Properties predicted by machine learning (not simulated directly).

ML-r2SCAN with HSE06 band edges predicts that ScGa on AlGaAs2(110) (remark: this method failed a lab check) has an electron barrier of 0.6 eV.